Re/ZnO(0001) stack | ML-r²SCAN with HSE06 band edges (remark: this method failed a lab check) | Ec − EF at the interface: -0.23 eV
PbLuCuS3 in Cmcm, copper-on-lead antisite | ML-hybrid DFT (HSE06) (remark: further charges may be stable) | (+/0) CTL above the VBM: 0.02 eV